About these data: all values are estimated by a machine-learned model of the named method and are neither calculated nor measured. Some random noise has been added.

Q: What is the estimated HSE06 binding energy (drop in energy from two distant neutral defects to one neutral pair) for an interstitial O atom next to an interstitial vanadium atom in silicon? A: about 0.42 eV.
We report the estimated r2SCAN+rVV10 relaxed separation work for Mg(0001) deposited over 9.2 atoms of N per square nanometre on Mo2C(111) (ζ-Fe2N structure) (remark: this method has passed no lab check, and failed one on pairs that react) as about 2.9 J/m².
Going by estimated r2SCAN, the interfacial segregation energy for the Ni interstitial at the plane of contact between LaCu2 and SiGe(001) (remark: an idealized interface) should be about -2.0 eV.
Using estimated r2SCAN, we find that the segregation energy (best interface site versus semiconductor bulk, negative values favour pile-up) for interstitial N at the Ge(111) face beneath a layer of C49-TiSi2 (C49) (remark: an idealized interface) is about -2.9 eV.
For the Cu(001)/WC-ended W2C(110) (ζ-Fe2N structure) stack with 3.8 atoms/nm² of F between the layers (remark: this method has passed no lab check, and failed one on pairs that react), estimated r2SCAN+rVV10 gives the work of separation after relaxation as 2.2 J/m².
The neutral-pair binding energy (positive when the pair is more stable than its separate neutral parts) that estimated HSE06 assigns to CeO2 (Fm-3m) with the P-on-O substitution sitting right next to the Te-on-O substitution is about 1.36 eV.
The estimated r2SCAN+rVV10 prediction for the work of separation (relaxed separated slabs minus the joined interface, per unit area, with the impurity on its preferred side) of Sn(100) on rhombohedral trifluoride-type AlF3(01-12) with 11.4 atoms/nm² of Mg between them (remark: this method failed a lab check: a work of adhesion's change between two substrates) is about 0.56 J/m2.
Q: What is the estimated HSE06 pairing energy (isolated neutral defects minus neutral pair, positive if bound) for the nearest-neighbour configuration of a substitutional Mg atom and the Mg-on-Si substitution in Si (Fd-3m)? A: 1.8 eV.
